Note: every value here is a machine-learned estimate of the named method's result; none was calculated or measured. Some random noise has been added.

Going by ML-estimated r2SCAN, the relaxed work of adhesion for the Cu(111)/Ga2O3(100) (β-gallia structure) junction incorporating 0.20 ML of F (remark: not checked against measurements) should be 0.2 J/m2.
The short answer is that the ML-estimated HSE06 neutral-pair binding energy (positive when the pair is more stable than its separate neutral parts) for the first-neighbour pair formed by substitutional Zn on the Sc site and an extra B atom between lattice sites in Sc2O3 is about 5.30 eV.
Here the neutral binding energy (referenced to the two isolated neutral defects, positive if pairing is favoured) for a defect pair in SiGe, ordered as zinc blende (the real alloy is random) with the Pd-on-Si substitution next to La at a site normally held by Si is given by ML-estimated HSE06 as 0.8 eV.
Estimated binding energy (neutral pair relative to its separate neutral parts, positive if bound) for a complex of a substitutional B atom and F at an interstitial site at nearest-neighbour separation in germanium (ML-estimated HSE06): 0.6 eV.
For the defect binding energy (pair and separate parts all uncharged, positive means bound) for SiGe, ordered as zinc blende (the real alloy is random) with the V_Ge defect sitting right next to the Na_i defect, the ML-estimated HSE06 value is 1.1 eV.
When a single N atom replacing Si in the first coordination shell of the Nb interstitial in SiGe, ordered as zinc blende (the real alloy is random) is treated with ML-estimated HSE06, the defect-pair binding energy (all species neutral, positive for attraction) is 2.41 eV.
With the ML-estimated r2SCAN functional, the relaxed separation energy per unit area for the Cu3Au(111)/tetragonal zirconia-type ZrO2(101) junction incorporating 3.7 atoms of C per square nanometre (remark: not checked against measurements) works out to 0.87 J/m².
For reference, the ML-estimated r2SCAN segregation energy per atom (most stable interface position minus a position inside the semiconductor) for Be at a site normally held by Si at the plane of contact between Sc5Si3 and Si(111) (remark: an idealized interface) is -1.5 eV.
According to ML-estimated r2SCAN, the segregation energy per dopant atom for a single S atom replacing Ge at the interface of Ge(111) with an overlayer of Pt3Si (remark: an idealized interface) equals about -2.56 eV.
For a system consisting of the nearest-neighbour configuration of substitutional Ni on the Ti site and a single H atom replacing O in TiO2 (P42/mnm), the ML-estimated HSE06 neutral-pair binding energy (positive when the pair is more stable than its separate neutral parts) is 1.2 eV.
The pairing energy (isolated neutral defects minus neutral pair, positive if bound) obtained with ML-estimated HSE06 for substitutional Se on the O site adjacent to an interstitial Sc atom in α-quartz SiO2 is -0.2 eV.
The ML-estimated r2SCAN+rVV10 data give the interfacial work of separation for Al-ended 211 MAX-type Ti2AlC(0001) coated with TiN(001), with an amount of H equivalent to 1/4 ML at the boundary (remark: this method has passed no lab check, and failed one on pairs that react) as about 1.3 J/m2.
[ML-estimated HSE06] The defect-defect binding energy for the nearest-neighbour pair of one Na atom in an interstitial position and the Ca_Cu substitutional defect in cuprite Cu2O (remark: all defects neutral) is about 1.0 eV.
Turning to the Ta_i defect at the MgPd/Si(111) interface (remark: an idealized interface), the ML-estimated r2SCAN bulk-to-interface segregation energy amounts to -1.70 eV.
We consider an interstitial Hf atom at the boundary between Si(001) and a film of LaZn4 (remark: an idealized interface), for which the ML-estimated r2SCAN bulk-to-interface segregation energy is about -1.26 eV.
The predicted dopant segregation energy for the ScNiSi/Si(111) interface with a single N interstitial (remark: an idealized interface), using ML-estimated r2SCAN, is about -2.54 eV.
Estimated defect-pair binding energy (all species neutral, positive for attraction) for the first-neighbour pair formed by an extra Au atom between lattice sites and substitutional Sc on the Ga site in GaN (P63mc) (ML-estimated HSE06): 1.13 eV.
The ML-estimated r2SCAN value of the relaxed work of separation for β-YF3-type YF3(001) covered first with F impurities at 1.0e15 cm⁻² and then with Sn(100) (remark: not checked against measurements) is 0.5 J/m2.
